Rough figures, taken from calculations and perturbed at random

We ran approximate HSE06 on C substituting for O next to Ta replacing a Hf atom in polar orthorhombic HfO2 and found that its complex binding energy, C_O(-2) + Ta_Hf(-1) → C_O–Ta_Hf(-3) is 0.24 eV.
When the Ti_Ga substitutional defect next to the C-on-O substitution in beta-Ga2O3 [C2/m] is calculated with approximate HSE06 (remark: the host may rearrange around C_O–Ti_Ga(+5); C_O–Ti_Ga(+5) may not be converged), the pair binding energy at total charge +5 is -1.62 eV.
When C replacing a B atom paired with a V_N vacancy in h-BN [P63/mmc] is calculated with approximate HSE06 (remark: C_B–v_N can rearrange into a lower defect), the charge-conserving binding energy for C_B(+1) + v_N(0) → C_B–v_N(+1) is 1.19 eV.
We ran approximate HSE06 on substitutional yttrium on the hafnium sublattice beside carbon on the oxygen site in HfZrO4 [Pc] (an ordered alloy) and found that its energy gain upon C_O(-1) + Y_Hf(-1) → C_O–Y_Hf(-2) is 0.07 eV.